Surrogate-model predictions

{"formula": "NaCl(100) (Fm-3m) grown on Ba2In2O5(100) (Ima2)", "xc": "ML-predicted r2SCAN+rVV10", "work of separation (WoS) [J m-2]": 0.41}
{"formula": "NbN(10-10) (P-6m2) grown on WO3(001) (P4/nmm)", "xc": "ML-predicted r2SCAN+rVV10", "remark": "this method failed a lab check: work of separation", "work of separation (WoS) [J m-2]": 0.8}
{"formula": "MoN(10-10) (P63mc) grown on Ag3PO4(110) (P-43n)", "xc": "ML-predicted r2SCAN+rVV10", "remark": "this method failed a lab check: work of separation", "work of separation (WoS) [J m-2]": 1.84}
{"formula": "PdHg(111) (P4/mmm) grown on TaNi2(001) (I4/mmm)", "xc": "ML-predicted r2SCAN+rVV10", "work of separation (WoS) [J m-2]": 3.52}
{"formula": "R-3c Ga2O3(01-12) on C2/c Ta2O5(110)", "xc": "ML-predicted r2SCAN+rVV10", "work of separation (WoS) [J m-2]": 1.24}
{"formula": "Sc4C3(110) (I-43d) grown on PbSe(100) (Fm-3m)", "xc": "ML-predicted r2SCAN+rVV10", "work of separation (WoS) [J m-2]": 1.9}
{"formula": "Pm-3m ScPt(110) on R-3 CrI3(0001)", "xc": "ML-predicted r2SCAN+rVV10", "remark": "this method failed a lab check: work of separation", "work of separation (WoS) [J m-2]": 0.84}
{"formula": "Pm-3m ZrIr3(100) on Pnnm PtGe2(110)", "xc": "ML-predicted r2SCAN+rVV10", "work of separation (WoS) [J m-2]": 3.88}
{"formula": "AuSn4(001) (Ccce) grown on Pr2O3(0001) (P-3m1)", "xc": "ML-predicted r2SCAN+rVV10", "remark": "this method failed a lab check: work of separation", "work of separation (WoS) [J m-2]": 0.83}
{"formula": "BaNb4O6(100) (P4/mmm) grown on Cu2CdGeSe4(001) (I-42m)", "xc": "ML-predicted r2SCAN+rVV10", "remark": "this method failed a lab check: work of separation", "work of separation (WoS) [J m-2]": 1.79}
{"formula": "Ta(110)/TiC(001) (rock salt type)", "xc": "ML-predicted r2SCAN+rVV10", "remark": "this method has passed no lab check, and failed one on pairs that react", "interfacial cleavage energy [J m-2]": 4.17}
{"formula": "WB2(0001) (P63/mmc) grown on YPt3(111) (Pm-3m)", "xc": "ML-predicted r2SCAN+rVV10", "work of separation (WoS) [J m-2]": 5.15}
{"formula": "LaRh2(100) (Fd-3m) grown on Cu3TaSe4(100) (P-43m)", "xc": "ML-predicted r2SCAN+rVV10", "remark": "this method failed a lab check: work of separation", "work of separation (WoS) [J m-2]": 1.87}
{"formula": "R32 Ni3Se2(11-20) on Cmcm ScGe2(021)", "xc": "ML-predicted r2SCAN+rVV10", "work of separation (WoS) [J m-2]": 2.93}
{"formula": "P-6m2 MoC(11-20) on P63/mmc K3P(10-10)", "xc": "ML-predicted r2SCAN+rVV10", "remark": "this method failed a lab check: work of separation", "work of separation (WoS) [J m-2]": 1.21}
{"formula": "Pbcn V2C(111) on I4/mmm NbPd3(101)", "xc": "ML-predicted r2SCAN+rVV10", "work of separation (WoS) [J m-2]": 5.25}
{"formula": "Mo3Si(100) (Pm-3n) grown on NiSi(001) (Pnma)", "xc": "ML-predicted r2SCAN+rVV10", "work of separation (WoS) [J m-2]": 4.38}
{"formula": "ZrIr3(100) (Pm-3m) grown on AlInN2(110) (Pmc21) [wurtzite (10-10)]", "xc": "ML-predicted r2SCAN+rVV10", "remark": "this method failed a lab check: work of separation", "work of separation (WoS) [J m-2]": 2.94}
{"formula": "Fm-3m Cu(100) on Pm-3m Mg3NF3(100)", "xc": "ML-predicted r2SCAN+rVV10", "remark": "this method failed a lab check: work of separation", "work of separation (WoS) [J m-2]": 1.17}
{"formula": "CuS(0001) (P63/mmc) grown on SnSe2(0001) (P-3m1)", "xc": "ML-predicted r2SCAN+rVV10", "remark": "this method failed a lab check: work of separation", "work of separation (WoS) [J m-2]": 0.87}
{"formula": "Nb3Ge(100) (Pm-3n) grown on CsCuO(100) (Cmcm)", "xc": "ML-predicted r2SCAN+rVV10", "remark": "this method failed a lab check: work of separation", "work of separation (WoS) [J m-2]": 1.46}
{"formula": "Al2O3(100) (C2/m) grown on SiS2(110) (Ibam)", "xc": "ML-predicted r2SCAN+rVV10", "work of separation (WoS) [J m-2]": 0.22}
{"formula": "NbB(001) (Cmcm) grown on ScAl3C3(0001) (P63/mmc)", "xc": "ML-predicted r2SCAN+rVV10", "remark": "this method failed a lab check: work of separation", "work of separation (WoS) [J m-2]": 2.25}
{"formula": "Zr(10-11) (P63/mmc) grown on Al5C3N(0001) (P63/mmc)", "xc": "ML-predicted r2SCAN+rVV10", "remark": "this method failed a lab check: work of separation", "work of separation (WoS) [J m-2]": 2.67}
{"formula": "Tl(0001)/ScB2(10−11) (aluminium diboride type)", "xc": "ML-predicted r2SCAN+rVV10", "remark": "this method has passed no lab check, and failed one on pairs that react", "interfacial cleavage energy [J m-2]": 1.45}
{"formula": "Fm-3m Au(100) on Cmc21 K2S3(010)", "xc": "ML-predicted r2SCAN+rVV10", "remark": "this method failed a lab check: work of separation", "work of separation (WoS) [J m-2]": 0.76}
{"formula": "CaSe(100) (Fm-3m) grown on SrAs(10-10) (P-62m)", "xc": "ML-predicted r2SCAN+rVV10", "work of separation (WoS) [J m-2]": 0.73}
{"formula": "Hf2Si(001) (I4/mcm) grown on PtSb(10-11) (P63/mmc)", "xc": "ML-predicted r2SCAN+rVV10", "work of separation (WoS) [J m-2]": 4.15}
{"formula": "TiN(100) (Fm-3m) grown on CuAlS2(110) (I-42d)", "xc": "ML-predicted r2SCAN+rVV10", "remark": "this method failed a lab check: work of separation", "work of separation (WoS) [J m-2]": 0.76}
{"formula": "Cmce Ga(001) on Fm-3m LaMg3(100)", "xc": "ML-predicted r2SCAN+rVV10", "work of separation (WoS) [J m-2]": 2.14}
{"formula": "Nb5Ge3(101) (I4/mcm) grown on MgSiAs2(100) (I-42d)", "xc": "ML-predicted r2SCAN+rVV10", "remark": "this method failed a lab check: work of separation", "work of separation (WoS) [J m-2]": 2.54}
{"formula": "P42/mnm MoO2(001) on Fm-3m RbBr(100)", "xc": "ML-predicted r2SCAN+rVV10", "remark": "this method failed a lab check: work of separation", "work of separation (WoS) [J m-2]": 0.82}